Estimates, from a fitted model

For each compound: ML-estimated compression modulus [GPa]; ML-estimated formation energy [eV/atom]; ML-estimated volume per atom [Å^3]
FeClS, 29.7 -0.8 19.43
P6/mmm Ga0.89Mg1.88Hf0.12, 54 -0.19 20.2
SiS2O6, 24.1 -1.8 13.46
MgNb2Sn3O9, 54 -2.3 14.73
Mn4Zr3YbSb13, 73 -0.49 23.2
Zr2SnGe, 117 -0.8 20.5
Li2MgSi, 41.9 -0.32 16.83
Tl4NiO3, 25.5 -0.76 20.1
Sm1.95Ti0.05Ir2O7, 198 -2.3 12.26
Mo7Ta, 257 -0.09 15.77
Zr0.04Pt0.96, 279 -0.10 15.46
Ta2Mg0.9Cd0.1O6, 203 -3.1 11.44
Te0.98Os0.02O2, 49.2 -1.1 14.78
DyOF, 143 -4.2 13.18
Nb4Er3KO15, 142 -3.3 12.81
Ti2Mn3, 127 -0.28 13.58